Estimates, from a fitted model

Columns: ML-estimated lattice thermal conductivity [W/(m K)]; ML-estimated modulus of elasticity [GPa]
ZrFe0.9Ir0.1Al = 7.3 184